Estimates for ideal, clean interfaces

Formula, Functional, Remark, Work of separation [J/m²]
P6/mmm SrAg5(10-10) on Pm-3m ZrRu(110), ML-predicted r2SCAN+rVV10, -, 2.41
P-4m2 HgCdTe2(100) [zincblende (110)] on Pm-3m BaSnO3(110), ML-predicted r2SCAN+rVV10, -, 0.63
Pm-3m TiTc(100) on Pm-3m FeNi3(111), ML-predicted r2SCAN+rVV10, -, 4.67
tetragonal Pd4S(110)/hexagonal WN(10-12), ML-predicted r2SCAN+rVV10, -, 4.18
rhombohedral PdCoO2(0001)/hexagonal AuSn(0001), ML-predicted r2SCAN+rVV10, -, 3.36
I41/amd YSi2(001) on Fm-3m GdSb(100), ML-predicted r2SCAN+rVV10, -, 1.39
CuAu-I-type MnPt(001)/cubic Pd13Te3(100), ML-predicted r2SCAN+rVV10, -, 3.47
cubic GaSb(111)B/trigonal CaCd2As2(0001), ML-predicted r2SCAN+rVV10, -, 0.9
rhombohedral Bi(0001)/hexagonal WC(11-20), ML-predicted r2SCAN+rVV10, -, 1.64
interface between Ta(110) and NbB(111), ML-predicted r2SCAN+rVV10, "this method has passed no lab check, and failed one on pairs that react", 5.05
trigonal Sc2C(01-11)/orthorhombic Te2SO7(010), ML-predicted r2SCAN+rVV10, this method failed a lab check: work of separation, 1.35
trigonal CaI2(0001)/orthorhombic ZrGeTe4(010), ML-predicted r2SCAN+rVV10, -, 0.15
orthorhombic NbB(001)/cubic BeSe(110), ML-predicted r2SCAN+rVV10, this method failed a lab check: work of separation, 1.34
body-centered cubic Na(110)/cubic Sr3SnO(110), ML-predicted r2SCAN+rVV10, -, 0.48
Pm-3m YbPd(111) on Fm-3m DyH2(111), ML-predicted r2SCAN+rVV10, -, 1.7
P-3m1 Mg3Sb2(01-11) on Fm-3m Mg2Sn(111), ML-predicted r2SCAN+rVV10, -, 0.54